These calculated values have been blurred a little, so none is exact.

[approximate HSE06] The (2−/3−) triple acceptor level above the valence band for the N-Li pair (N_O–Li_Ga) in beta-gallia is about 3.81 eV.
For the La-La pair (La_Zr–La_Zr) in monoclinic zirconium oxide (P21/c, #14) (remark: the host may rearrange around La_Zr–La_Zr(+2); the host may rearrange around La_Zr–La_Zr(0)), the (2+/0) transition level above the valence band expected from approximate PBE0 is 0.98 eV.
Next is the Ta-Sr pair (Ta_Hf–Sr_Hf) in o-hafnium dioxide (Pca21, #29) (remark: the host may rearrange around Sr_Hf–Ta_Hf(+1)), where approximate r2SCAN puts the (+/−) transition level above the valence band at 0.31 eV.
Approximate r2SCAN | N on Se's site next to a vacancy of Se in 2H-WSe2 (P63/mmc) | (0/−) acceptor level above the valence band | 1.1 eV
Evaluating the (+/0) donor level above the valence band for the vacancy-P pair (V_Si–P_Si) in alpha-quartz silicon dioxide (P3221, #154) (remark: P_Si–v_Si(+1) may not be converged) with approximate PBE0 gives about 3.44 eV.
Approximate r2SCAN puts the (0/2−) transition level above the valence band for the C-C pair (C_O–C_O) in monoclinic zirconium oxide (P21/c, #14) (remark: a level of C_O–C_O may be missing) at about 3.0 eV.
